# Output of a DFT surrogate for possibly hypothetical materials (not first-principles results)

## monoclinic As2Se3(010)/perovskite LaLuO3(100) junction
ML-r2SCAN+rVV10 results
remark: this method failed a lab check
work of interfacial separation: 0.56 J m-2

## C7H7N5 (P2_1/c, No. 14)
ML-r2SCAN+rVV10 results
estimated E_gap: 3.32 eV